Nb3Os on In2AsP(110)
functional: ML-r2SCAN with HSE06 band edges
remark: this method failed a lab check
electron barrier: -0.07 eV